Estimates for ideal, clean interfaces

formula, method, remark, work of separation (WoS) [J/m2]
LaGa2(10-11) on an AlInAs2(112) [zincblende (110)] substrate, ML-predicted r2SCAN+rVV10, this method failed a lab check: work of separation, 1.36
TiTc(100) on a TaAs2(20-1) substrate, ML-predicted r2SCAN+rVV10, -, 3.58
TiTe2(0001) on a ZnO(10-10) substrate, ML-predicted r2SCAN+rVV10, this method failed a lab check: work of separation, 0.48
Cu(100) on a HfTe2(0001) substrate, ML-predicted r2SCAN+rVV10, -, 1.06
Mo3Ga(110) on an Au(111) substrate, ML-predicted r2SCAN+rVV10, -, 3.65
KMgF3(100) on a BaGeF6(01-12) substrate, ML-predicted r2SCAN+rVV10, -, 0.55
Ag2F(01-11) on an Y2BiO2(103) substrate, ML-predicted r2SCAN+rVV10, -, 1.79
Na3P(10-10) on a CsS(010) substrate, ML-predicted r2SCAN+rVV10, -, 0.34
P-3m1 SrMg2Bi2(0001) on Pnna BiNbO4(010), ML-predicted r2SCAN+rVV10, -, 0.97
Ti2AlN(0001) on a ZrNi3(0001) substrate, ML-predicted r2SCAN+rVV10, -, 4.68
R-3 La4Ti3O12(10-14) on C2/c BiO2(100), ML-predicted r2SCAN+rVV10, -, 1.27
InBi(001) on a BaZrO3(100) substrate, ML-predicted r2SCAN+rVV10, this method failed a lab check: work of separation, 0.43
HfRu(111) on a Hf(10-11) substrate, ML-predicted r2SCAN+rVV10, -, 4.78
F-43m CuBr(110) on Fd-3m CoAl2O4(110), ML-predicted r2SCAN+rVV10, -, 0.87
V3B2(201) on a K2Te(110) substrate, ML-predicted r2SCAN+rVV10, this method failed a lab check: work of separation, 0.95
NbGe2(0001) on an ε-GaSe(0001) substrate, ML-predicted r2SCAN+rVV10, this method failed a lab check: work of separation, 0.6